Estimates for ideal, clean interfaces

## cubic YbHg(111) covered by cubic FeNi<sub>3</sub>(111)
surrogate r2SCAN+rVV10 results
work per unit area to separate the interface into two free surfaces: 2.6 J/m2

## rhombohedral Pd<sub>20</sub>Te<sub>7</sub>(01-12) covered by bcc tantalum(110)
surrogate r2SCAN+rVV10 results
work per unit area to separate the interface into two free surfaces: 4.05 J/m2

## cubic aluminum arsenide (110) covered by hexagonal LaZn<sub>5</sub>(10-10)
surrogate r2SCAN+rVV10 results
remark: this method failed a lab check: work of separation
work per unit area to separate the interface into two free surfaces: 1.99 J/m2

## cubic niobium-tin(111) covered by hexagonal Pt<sub>2</sub>Si<sub>3</sub>(0001)
surrogate r2SCAN+rVV10 results
work per unit area to separate the interface into two free surfaces: 4.46 J/m2

## P63/mmc CuScO2(11-20) on P21/m ZrSe3(001)
surrogate r2SCAN+rVV10 results
work per unit area to separate the interface into two free surfaces: 0.49 J/m2

## hexagonal CaAgP(10-10) covered by tetragonal hafnium oxide (101)
surrogate r2SCAN+rVV10 results
work per unit area to separate the interface into two free surfaces: 1.15 J/m2

## hexagonal LaZn<sub>5</sub>(0001) covered by cubic LaMg<sub>2</sub>(111)
surrogate r2SCAN+rVV10 results
work per unit area to separate the interface into two free surfaces: 2.42 J/m2

## orthorhombic YGe<sub>3</sub>(010) covered by fcc gold(110)
surrogate r2SCAN+rVV10 results
work per unit area to separate the interface into two free surfaces: 3.11 J/m2

## orthorhombic Ba<sub>2</sub>ZnAs<sub>2</sub>(010) covered by tetragonal boron phosphate (100)
surrogate r2SCAN+rVV10 results
work per unit area to separate the interface into two free surfaces: 0.59 J/m2

## grossite calcium dialuminate (100) covered by hexagonal Nb<sub>2</sub>AlC(0001)
surrogate r2SCAN+rVV10 results
remark: this method failed a lab check: work of separation
work per unit area to separate the interface into two free surfaces: 2.26 J/m2

## I4/mmm Pt2Si(101) on Fm-3m RbI(100)
surrogate r2SCAN+rVV10 results
remark: this method failed a lab check: work of separation
work per unit area to separate the interface into two free surfaces: 0.57 J/m2

## fluorite thorium dioxide (111) covered by AlB2-type ThNi<sub>2</sub>(10-11)
surrogate r2SCAN+rVV10 results
remark: this method failed a lab check: work of separation
work per unit area to separate the interface into two free surfaces: 1.31 J/m2

## rhombohedral NaRhO<sub>2</sub>(0001) covered by hexagonal gallium nitride (10-10)
surrogate r2SCAN+rVV10 results
work per unit area to separate the interface into two free surfaces: 1.17 J/m2

## cubic SnF<sub>3</sub>(100) covered by trigonal silver subfluoride (01-11)
surrogate r2SCAN+rVV10 results
remark: this method failed a lab check: work of separation
work per unit area to separate the interface into two free surfaces: 0.5 J/m2

## rhombohedral KPrO<sub>2</sub>(10-14) covered by rhombohedral SnSb<sub>2</sub>Te<sub>4</sub>(0001)
surrogate r2SCAN+rVV10 results
work per unit area to separate the interface into two free surfaces: 0.45 J/m2

## monoclinic magnesium tungstate (010) covered by bcc sodium(110)
surrogate r2SCAN+rVV10 results
remark: this method failed a lab check: work of separation
work per unit area to separate the interface into two free surfaces: 0.55 J/m2

## tetragonal SrNb<sub>4</sub>O<sub>6</sub>(001) covered by cubic ruthenium aluminide (110)
surrogate r2SCAN+rVV10 results
work per unit area to separate the interface into two free surfaces: 1.67 J/m2

## cubic barium telluride (100) covered by fcc gold(111)
surrogate r2SCAN+rVV10 results
remark: this method failed a lab check: work of separation
work per unit area to separate the interface into two free surfaces: 0.92 J/m2

## Ca(111) on CaO(001) (rock salt structure)
surrogate r2SCAN+rVV10 results
remark: this method failed a lab check: a work of adhesion's change between two substrates
reversible work per unit area to separate the interface into two free surfaces: 0.58 J/m2

## hexagonal niobium diselenide (0001) covered by cubic scandium trialuminide (111)
surrogate r2SCAN+rVV10 results
work per unit area to separate the interface into two free surfaces: 1.66 J/m2

## orthorhombic zirconium digermanide (010) covered by tetragonal trinickel phosphide (100)
surrogate r2SCAN+rVV10 results
work per unit area to separate the interface into two free surfaces: 3.31 J/m2

## hexagonal indium nitride (11-20) covered by hexagonal cadmium(10-10)
surrogate r2SCAN+rVV10 results
remark: this method failed a lab check: work of separation
work per unit area to separate the interface into two free surfaces: 1.57 J/m2

## double perovskite tricalcium tungstate (10-1) covered by cubic YPt<sub>3</sub>(110)
surrogate r2SCAN+rVV10 results
remark: this method failed a lab check: work of separation
work per unit area to separate the interface into two free surfaces: 1.83 J/m2

## C15 YNi<sub>2</sub>(111) covered by C40 niobium digermanide (0001)
surrogate r2SCAN+rVV10 results
work per unit area to separate the interface into two free surfaces: 3.36 J/m2